At the ML-r²SCAN+rVV10 level, Bi<sub>3</sub>Te<sub>2</sub>S<sub>2</sub> (space group #12) shows a formation energy of -0.24 eV per atom.

At the ML-MS2 level, NiSiAsP<sub>2</sub> (space group #8) shows a formation energy of -0.28 eV per atom.

According to ML-DFT (r2SCAN), hexagonal gallium platinum zinc boride (GaPt3ZnB) (space group #191) has a formation energy of -0.48 eV per atom.

According to ML-DFT (r2SCAN), Ca<sub>2</sub>NiPd<sub>3</sub>Bi<sub>4</sub> (space group #165) has a formation energy of -0.48 eV per atom.

According to ML-DFT (r2SCAN), La<sub>4</sub>VOTe<sub>6</sub> (space group #186) has a formation energy of -1.98 eV per atom.

At the ML-DFT (r2SCAN) level, Y<sub>16</sub>PtSi<sub>11</sub> (space group #81) shows a formation energy of -0.84 eV per atom.

At the ML-DFT (r2SCAN) level, NbPd<sub>2</sub>Cu (space group #59) shows a formation energy of -0.31 eV per atom.

According to ML-DFT (r2SCAN), Rb<sub>3</sub>Cr(O<sub>2</sub>)<sub>4</sub> (space group #121) has a formation energy of -1.28 eV per atom.